ML estimates for real and hypothetical materials (not calculations).

Compound	Functional	Remark	Result
Co(0001) on MgCO3(10−14) (calcite structure)	ML-r2SCAN+rVV10	this method failed a lab check	interface separation energy 0.58 J/m2
MnS(100) covered by ZrB₂(11-20)	ML-r2SCAN+rVV10 with HSE06 band edges	this method failed a lab check	Φ_Bn 1.60 eV